| Crystal | Space group | System | Functional | Remark | Result |
|---|---|---|---|---|---|
| amorphous Sc40Sb38Al22 oxide | - | - | an ML model of a learned potential | - | density 4.11 g/cc |
| monolayer GaS/NiSi$_2$ (110) | - | - | ML-r2SCAN+rVV10 | - | rigid work of separation 0.31 J/m² |
| Be (0001) deposited on paratellurite-structured TeO$_2$ (101) | - | - | ML-r2SCAN+rVV10 with HSE06 band edges | - | φ$_{Bn}$ 1.72 eV |
| Hg$_2$CdTe$_2$S | Cmc2$_1$, orthorhombic | copper interstitial | an ML model of the study of a defect (r2SCAN+rVV10, against HSE06's band edges) | further charges may be stable | defect formation enthalpy at mid-gap E$_F$ under the growth conditions most favourable to the defect 0.43 eV |